Q: What does ML-DFT (r2SCAN) give for Co67Fe21Zr12 glass (at.%) (remark: a learned potential made the glass)?
A: The ΔE_form is 0.0 eV/atom.

Task: estimate the ML-hybrid DFT (HSE06) result for monoclinic Sc2MgZrAs4 in P2/m.
Answer: estimated E_gap 0.0 eV

Task: estimate the ML-DFT (r2SCAN) result for largely disordered La3Ir on amorphous HfSiO4 with 2 O/nm² between them (remark: a learned potential made the glass).
Answer: unrelaxed work of separation 3.0 J/m2

Task: estimate the ML-r²SCAN+D3 result for Ge23Si7Sb24Te46 glass (at.%) (remark: a learned potential made the glass).
Answer: energy of formation per atom 0.1 eV/atom

Q: What does ML-r²SCAN+rVV10 give for the (0001) surface of AgSn2Te3 in P-3m1?
A: The workfunction is 4.6 eV.

Task: estimate the ML-r²SCAN+rVV10 with HSE06 band edges result for tetragonal SrS2(112) with a fcc Pd(111) overlayer (remark: this method failed a lab check).
Answer: barrier height ΦBn 1.6 eV

Q: What does ML-r²SCAN+rVV10 give for amorphous Si36B36H28 at 2.183 g/cm³ (remark: a learned potential made the glass)?
A: The modulus of elasticity in tension is 123 GPa.

Task: estimate the ML-r²SCAN with HSE06 band edges result for Pt2Si on Cd2SeTe(110) (remark: this method failed a lab check).
Answer: barrier height ΦBn 0.0 eV

Q: What does ML-DFT (r2SCAN) give for the neutral point defect V_Au in tetragonal InAu4 in I4/m (Au-rich conditions)?
A: The ΔEf is 0.3 eV.

Task: estimate the ML-DFT (r2SCAN) result for CuPdHf2 in P-4m2.
Answer: bulk modulus K 149 GPa

Task: estimate the ML-DFT (r2SCAN) result for amorphous W47Ir47Pt6 (remark: a learned potential made the glass; the modulus is about 15% above a fully relaxed glass's).
Answer: modulus of elasticity in tension 217 GPa

Q: What does ML-r²SCAN+rVV10 give for a (10-11) slab of rhombohedral Na2TlLaI6 in R3?
A: The ionization energy is 6.2 eV.

Q: What does ML-r²SCAN+rVV10 give for orthorhombic BaSr2As4 in Fdd2 (T = 300 K)?
A: The monoisotopic lattice thermal conductivity is 1.4 W/(m·K).

Q: What does ML-r²SCAN with hybrid band edges give for amorphous Si0.7Y0.3O1.85 on InGaAs2 (remark: a learned potential made the glass; this method failed a lab check)?
A: The barrier height for electrons going from InGaAs2 to Si0.7Y0.3O1.85 is 4.0 eV.

Task: estimate the ML-r²SCAN+U and HSE06 result for triclinic Al7TlIn7Ga7PdF48 in P-1.
Answer: static k value 13

Q: What does ML-r²SCAN+rVV10 give for monoclinic Cs3GeTeS3 in C2/m?
A: The valence-band hole effective mass is 3 m_0.

Q: What does ML-r²SCAN+rVV10 give for Rb2PbPuS4 in P2/m?
A: The me* is 10 m_0.

Task: estimate the ML-DFT (r2SCAN) result for hexagonal Zr5SrSb3 in P6_3/mcm (remark: without LO-TO splitting).
Answer: highest-frequency Γ mode without LO–TO splitting 239 cm⁻¹

Task: estimate the ML-DFT (r2SCAN) result for tetragonal Na2UGeO6 in P4_2/m.
Answer: shear modulus μ 27 GPa

Task: estimate the ML-DFT (r2SCAN) result for monoclinic Cu3AgSb3Te4As in P2_1/c.
Answer: static k value 43

Task: estimate the ML-r²SCAN+rVV10 with HSE06 band edges result for chalcopyrite ZnSnSb2(100) with a tetragonal CuAl2(110) overlayer (remark: this method failed a lab check).
Answer: barrier height ΦBn 0.4 eV

Q: What does ML-hybrid DFT (HSE06) give for the point defect V_In in monoclinic InGaAl2O6 in C2/m (remark: further charges may be stable)?
A: The (+/0) donor level above the valence band is 1.1 eV.

Task: estimate the ML-r²SCAN+rVV10 result for monoclinic GeSbS4 in C2/m.
Answer: estimated E_gap 0.0 eV

Task: estimate the ML-DFT (r2SCAN) result for tetragonal MgInRh2Au in I4_1/a.
Answer: estimated E_gap 0.0 eV

Task: estimate the ML-r²SCAN+rVV10 with HSE06 band edges result for pyrochlore Gd2Sn2O7(110) with a rock-salt KF(100) overlayer (remark: 4f levels left out).
Answer: barrier height for holes going from KF to Gd2Sn2O7 -2.0 eV

Q: What does ML-r²SCAN+rVV10 with HSE06 band edges give for trigonal GaPO4(10-12) with a rock-salt KF(100) overlayer?
A: The barrier height for holes going from KF to GaPO4 is -0.2 eV.

Task: estimate the ML-r²SCAN+rVV10 result for tetragonal Ca3P2 (calcium phosphide) in I-42d.
Answer: r2SCAN-BTE orientationally averaged lattice thermal conductivity at 300 K in the isotopically pure limit 2.5 W/(m·K)

Task: estimate the ML-DFT (r2SCAN) result for a (0001) slab of trigonal KCrTe2 in P-3m1.
Answer: γ_surf 0.4 J/m2

Q: What does ML-r²SCANh give for monoclinic CaZnB2O5 in C2/c?
A: The high-frequency dielectric constant is 2.9.

Q: What does ML-r²SCAN+rVV10 with HSE06 band edges give for orthorhombic SrSnO3(010) with an orthorhombic ScAlN2(110) [wurtzite (10-10)] overlayer?
A: The barrier height for holes going from ScAlN2 to SrSnO3 is 1.6 eV.

Q: What does ML-DFT (r2SCAN) give for V3W on amorphous Al2O3 (remark: a learned potential made the glass; this method failed a lab check)?
A: The effective work function (EWF) is 3.9 eV.

Task: estimate the ML-r²SCAN+U result for monoclinic K2MnV3O9 in P2_1.
Answer: shear modulus μ 19 GPa